Estimates from a network trained on simulations for possibly hypothetical materials (not calculations)

compound  method  remark  result
AgTa0.5Nb0.5O3/PbSnO3 on SrTiO3(001)  an ML model of a dielectric-dependent hybrid + spin-orbit coupling  this method failed a lab check  electron barrier from AgTa₀.₅Nb₀.₅O₃ into PbSnO₃ 0.35 eV
interface of BiInO₃ with LaGaₓSc₁₋ₓO₃ (x = 0.25), (001) orientation, at the in-plane lattice constant of Sr₀.₅Pb₀.₅Hf₀.₂₅Ti₀.₇₅O₃  an ML model of a dielectric-dependent hybrid + spin-orbit coupling  this method failed a lab check  electron barrier from BiInO₃ into LaGa₀.₂₅Sc₀.₇₅O₃ 2.05 eV
interface of KTaO₃ with BiGaO₃, (001) orientation, at the in-plane lattice constant of Ba₀.₅Sr₀.₅Zr₀.₂₅Sn₀.₇₅O₃  an ML model of a dielectric-dependent hybrid + spin-orbit coupling  this method failed a lab check  electron barrier from KTaO₃ into BiGaO₃ 0.08 eV
interface of PbTiO₃ with LaScO₃, (001) orientation, at the in-plane lattice constant of BiInO₃  an ML model of a dielectric-dependent hybrid + spin-orbit coupling  this method failed a lab check  electron barrier from PbTiO₃ into LaScO₃ 2.72 eV
interface of KNbO₃ with SrZrₓSn₁₋ₓO₃ (x = 0.5), (001) orientation, at the in-plane lattice constant of K₀.₅Ag₀.₅NbO₃  an ML model of a dielectric-dependent hybrid + spin-orbit coupling  this method failed a lab check  electron barrier from KNbO₃ into SrZr₀.₅Sn₀.₅O₃ 3.36 eV
interface of β-AlInₓGa₁₋ₓO₃ (x = 0.25) with β-Ga₂O₃, (010) orientation, at the in-plane lattice constant of β-AlGaO₃  an ML model of a dielectric-dependent hybrid + spin-orbit coupling  this method failed a lab check  electron barrier from β-AlIn₀.₂₅Ga₀.₇₅O₃ into β-Ga₂O₃ -0.62 eV
β-Al1.25In0.5Ga0.25O3/β-In0.5Ga1.5O3 on β-Al0.75Ga1.25O3(001)  an ML model of a dielectric-dependent hybrid + spin-orbit coupling  this method failed a lab check  electron barrier from β-Al₁.₂₅In₀.₅Ga₀.₂₅O₃ into β-In₀.₅Ga₁.₅O₃ -0.78 eV
interface of PbHfO₃ with AgNbO₃, (001) orientation, at the in-plane lattice constant of BaZr₀.₇₅Hf₀.₂₅O₃  an ML model of a dielectric-dependent hybrid + spin-orbit coupling  this method failed a lab check  electron barrier from PbHfO₃ into AgNbO₃ -1.20 eV